Estimates, from a fitted model

# ML-estimated lattice constant c [Å]; ML-estimated total thermal conductivity [W/m·K]; ML-estimated formation enthalpy [eV atom⁻¹]; ML-estimated highest Γ-point phonon frequency [wavenumbers]; ML-estimated Debye temperature Θ_D [K]
Hf5CuSb3 (P63/mcm), 5.37, 9.6, -0.62, 239, 274
Sc2Ir2Sn (P4/mbm), 3.910, 17.7, -0.8, 282, 262
Al4EuPd2 (P4/ncc), 7.39, 25.4, -0.77, 358, 342
DySnV (P-62m), 5.98, 3.40, -0.52, 222, 255
O6Ru2V (P42/mnm), 5.35, 10.2, -1.5, 795, 553
F2Fe10Tb (I4/mmm), 6.55, 11.4, -0.55, 409, 366
CSeO (R3m), 6.04, 3.87, -0.38, 2017, 144
Ga2Lu (P6/mmm), 3.870, 21.8, -0.64, 251, 286